crystal; symmetry; system; functional; remark; result
film of LaCu₂(101̄0) [P6/mmm] on ZrCoBi(110) [F4̄3m]; -; -; ML-r2SCAN+rVV10 with HSE06 band edges; this method failed a lab check; Schottky barrier height for electrons 0.5 eV
ZrZnGa3B4Ir3; Imm2; -; ML-DFT (r2SCAN); -; rigidity modulus 93 GPa
non-crystalline Ga₁₆Ge₂₄S₆₀; -; -; an ML model of a learned potential; -; ρ 3.2 g cm⁻³
AlGaAs₂(001) contacted by MgIr₂; -; -; ML-DFT (r2SCAN); -; interfacial energy 0.6 J m⁻²
Ba2CrTaO6; Fm-3m; -; ML-r2SCAN+U; -; effective mass of electrons 0.7 m_0
Sn₂Ba₂TeP₂O₁₃; #173; V_Te (q = 0), Te-rich limit; ML-DFT (r2SCAN); -; formation enthalpy 6.4 eV
Sn₉Co₆Al₃Mn₃₂; #25; -; ML-DFT (r2SCAN); -; rigidity modulus 51 GPa
Cu₂Lu₄O₇; #11; -; ML-hybrid DFT (HSE06); -; clamped-ion dielectric permittivity ε(∞) 4.1
SrCl3·7H2O; P-1; -; ML-r2SCAN+rVV10; -; formation energy from the elements -1.3 eV/atom
Ga₂AsP(001) contacted by AuZn; -; -; ML-DFT (r2SCAN); -; interfacial energy 0.7 J m⁻²
FeGa₂MnTi₄Si₆Ge₆; #166; -; ML-DFT (r2SCAN); without LO-TO splitting; highest phonon wavenumber at q = 0 (without LO–TO splitting) 383 cm-1
AlN(101̄0) [P6₃mc]/BiO₂(111̄) [C2/c] interface; -; -; ML-r2SCAN+rVV10 with HSE06 band edges; -; VBM of the film relative to the substrate 0.5 eV
WSc₂O₆; #136; Br_O; ML-hybrid DFT (HSE06); further charges may be stable; transition level ε(+/0) measured from the VBM 3.3 eV
Ir₂Bi₄Hg₂MgS₁₂; #164; -; ML-r2SCAN0; -; clamped-ion dielectric permittivity ε(∞) 9
NiIrHo; #189; V_Ho (q = 0), Ho-rich limit; ML-DFT (r2SCAN); -; formation enthalpy 4.2 eV
crystalline W₃Ru/a-ZrO₂ stack; -; -; ML-DFT (r2SCAN); a learned potential made the glass; unrelaxed interfacial separation energy per unit area 3.1 J m⁻²